In place of calculations or measurements, all entries below give a machine-learned model's estimate of what the named method would yield. Some random noise has been added.

The film-substrate work of separation (including relaxation, with the impurity remaining on the surface where it is more stable) that ML-estimated r2SCAN+rVV10 assigns to Ta(110) on TiSi2(010) (C54 structure) with 1.3e15 Cr atoms per square centimetre where the two meet (remark: this method has passed no lab check, and failed one on pairs that react) is 4.60 J/m2.
For the Mn_i defect located at the Ge(001)/ScGe boundary (remark: an idealized interface), the ML-estimated r2SCAN segregation energy (final minus initial energy as the dopant leaves the semiconductor interior for the best interface site) is -2.8 eV.
Result for C at an interstitial site at an interface site in the Re/Si(110) stack (remark: an idealized interface), ML-estimated r2SCAN level, solute segregation energy (energy with the dopant at its preferred interface site less that with it in the semiconductor): -2.3 eV.
In the case of NiAl(110) in contact with VSi-ended V3Si(001) (A15 structure) across an interface containing 3.8 F atoms per square nanometre (remark: not checked against measurements), the relaxed work of adhesion from ML-estimated r2SCAN is 1.32 J/m2.
The binding energy (drop in energy from two distant neutral defects to one neutral pair) that ML-estimated HSE06 assigns to Ta on the Si sublattice with Pd at an interstitial site as its nearest neighbour in SiGe (F-43m) is 1.9 eV.
We consider an interface holding 5.3e14 atoms/cm² of P between Nb(110) and A-type sesquioxide-type La2O3(0001) (remark: not checked against measurements), for which the ML-estimated r2SCAN work of separation after relaxation is 1.3 J/m2.
ML-estimated HSE06 predicts the pair binding energy for the nearest-neighbour pair of Al occupying one Ge site and a substitutional vanadium atom in Ge (remark: all defects neutral) to be about 0.2 eV.
Here the binding energy for a single Hf atom replacing Si in the first coordination shell of a substitutional Cl atom in Si (Fd-3m) (remark: all defects neutral) is given by ML-estimated HSE06 as about 2.2 eV.
The value we adopt for the ML-estimated r2SCAN interfacial dopant segregation energy of P at a site normally held by Si located at the Si(110)/NiSi2 boundary (remark: an idealized interface) is about -0.6 eV.
Property: pair stabilization energy (energy saved by combining two neutral defects into a neutral complex); system: a pair of adjacent defects in CeO2 comprising interstitial Co and an extra Cr atom between lattice sites; ML-estimated HSE06 value: 1.1 eV.
Going by ML-estimated r2SCAN, the dopant segregation energy (positive if the dopant prefers the semiconductor interior to every interface site) for interstitial Cl at the interface that Ge(001) forms with amorphous TiZrO4 (remark: an idealized interface; a learned potential made the glass) should be about -2.4 eV.
